| formula | space group | system | method | remark | result |
|---|---|---|---|---|---|
| Nb–Ti–Si–Ta–O glass (12.1 at.% Nb, 10.5 at.% Ti, 6.5 at.% Si, 1.9 at.% Ta and 69 at.% O) | - | - | ML-r2SCAN | a learned potential made the glass | zero-frequency dielectric constant 18 |
| PrSn$_2$Cu$_2$ | P$\bar{3}$m1, #164 | - | ML-r2SCAN | - | room-temperature resistivity 18 micro-ohm cm |
| RbAlF$_4$(001) (P4/mbm) on top of CdSe(110) (F$\bar{4}$3m) | - | - | ML-r2SCAN+rVV10 with HSE06 band edges | - | valence band step from CdSe to RbAlF$_4$ -1.8 eV |
| Y$_4$MgGa$_3$ | P4/mmm, #123 | (112) slab | ML-r2SCAN | - | work function 3.6 eV |
| LaAgTe2 | P21/c | I on Te's site | ML-r2SCAN+rVV10 with HSE06 band edges | further charges may be stable | E(1+/0) - E$_{VBM}$ 1.4 eV |
| Al–Sr–O glass (34 at.% Al, 7.5 at.% Sr and 58.5 at.% O) | - | - | ML-r2SCAN+rVV10 | a learned potential made the glass | tensile modulus 113 GPa |
| MgZn2BeS4 | Pc | (011) surface | ML-r2SCAN+rVV10 | - | E$_{surf}$ 0.7 J/m^2 |
| Mo3Ca on amorphous SiO2 | - | - | ML-r2SCAN | a learned potential made the glass; this method failed a lab check | effective work function (EWF) 3.1 eV |
| Rb2NaGaO3 | C2/m | (001) surface, from the bulk band edges | ML-r2SCAN | - | E$_{vac}$ − E$_{VBM}$ 3.5 eV |
| Cd(0001) bonded to LaInO$_3$(100) (orthorhombic perovskite type) | - | - | ML-r2SCAN+rVV10 | this method failed a lab check | interfacial work of separation 0.8 J/m^2 |
| CdSe/Al$_{0.1875}$Ga$_{0.8125}$As interface, (001) orientation, at the in-plane lattice constant of InP | - | - | ML-HSE06 + SOC | this method failed a lab check | valence band step from Al$_{0.1875}$Ga$_{0.8125}$As to CdSe -0.8 eV |
| Be(0001) (P6$_3$/mmc)/BiOF(001) (P4/nmm) interface | - | - | ML-r2SCAN+rVV10 with HSE06 band edges | this method failed a lab check | n-SBH 0.6 eV |